Surrogate-model predictions

The (N_C + Zn_Si) complex in 4H-carborundum in No. 186 was studied in surrogate DFT-HSE06 (remark: shallow levels aren't counted), where its acceptor ionization energy (1−/0) equals 0.53 eV.
Within ML-DFT-HSE06, the (Si_O + F_i) complex in α-quartz silicon(IV) oxide (remark: shallow levels aren't counted) is found to have a trap level E_t − E_v (3+/4+) of 0.23 eV.
The (Mg_Zr + Y_Zr) complex in monoclinic zirconium(IV) oxide was studied in estimated DFT-HSE06 (remark: shallow levels aren't counted), where its trap level E_t − E_v (0/1+) equals 0.62 eV.
The (P_N + Sc_Al) complex in wurtzite aluminium nitride was studied in ML-predicted DFT-HSE06 (remark: shallow levels aren't counted), where its trap level E_t − E_v (1+/2+) equals 0.7 eV.